{"formula": "CuH26C17N6Cl2O5", "sg": "P1", "xc": "ML-HSE06", "predicted band gap [eV]": 3.5}
{"formula": "Fe–Ta–Zr–B metallic glass (56 at.% Fe, 10 at.% Ta, 9 at.% Zr and 25 at.% B)", "xc": "ML-r²SCAN", "remark": "a learned potential made the glass", "formation energy [eV/atom]": -0.1}